Learned estimates of DFT results for known or invented materials (not calculations):

Calculations on Bi3P (R3m) with ML-r²SCAN+D4 yield a shear modulus of 18.2 GPa.
Calculations on tetragonal Pb₂Zr₂GeSiP₂ (P4̄m2, tetragonal) with ML-r²SCAN yield a predicted electronic band gap of 0.00 eV.
Calculations on Cs6YMnAg4Cl16 (P-3m1) with ML-HSE yield a predicted electronic band gap of 0.00 eV.
Calculations on Tl(0001)/Li₂SiO₃(100) with ML-r²SCAN+rVV10 with HSE06 band edges yield a barrier height ΦBn of 3.23 eV.